Estimates, from a fitted model

Columns: ML-estimated thermal conductivity λ [W/(m K)]; ML-estimated Debye temperature θ_D [K]
Sr$_{4}$GdB$_{3}$O$_{10}$ = 1.53 408
KYAs = 6.4 236
Zn6Ga6Sb2Se9S9 = 1.37 252
Gd$_{3}$AlO$_{6}$ = 3.06 419
CuMn$_{0.5}$Pt$_{1.5}$S$_{4}$ = 3.43 269
Cd$_{0.17}$Mn$_{0.83}$Te [F$\bar{4}$3m, cubic] = 2.02 162
BaSn3TeSe6 = 0.472 166
As$_{3}$Bi$_{2}$S$_{4}$Se$_{9}$Tl$_{11}$ = 0.275 122
KBiSeO = 0.89 190
Yb$_{2}$Er$_{2}$Lu$_{1.84}$In$_{0.16}$Si$_{6}$O$_{21}$ = 4.15 477
Ge(ZnSe$_{2}$)$_{2}$ = 2.66 251
Cs$_{6}$MgTe$_{4}$ = 0.488 106
Nd3GaS6 = 1.42 292
ZnSnP$_{0.96}$As$_{1.04}$ = 3.80 311
CuTiO$_{3}$ (copper titanate) = 4.08 451
Mg3GeO = 2.87 545
CsAgTe = 0.75 142
BaSi$_{2}$PdO$_{6}$ = 3.07 345
Ga$_{2}$Se$_{5}$ [C2/c, monoclinic] = 1.17 211
Fe$_{10}$Mo$_{2}$Ru [I4/mmm, tetragonal] = 13.0 441
Tb$_{3}$Ho$_{4}$TaO$_{13}$ = 1.60 411
RbLi2As = 2.43 257
HfS$_{5}$ = 5.1 201
Lu$_{2}$GeS$_{4}$ = 1.55 261
TaCoN = 15.1 459
Na$_{3}$Mg$_{2}$F$_{7}$ = 4.61 518
Cd$_{2}$Si [Fm$\bar{3}$m, cubic] = 10.5 271
K$_{3}$AgTe$_{2}$ = 1.09 142
NaGd(MoO$_{4}$)$_{2}$ = 2.67 333
Tl$_{0.6}$Cs$_{0.4}$Cl [Fm$\bar{3}$m, cubic] = 0.362 123
Mg$_{0.1}$Zn$_{0.9}$Se = 5.3 271
SrBaS$_{3}$BiF = 0.78 231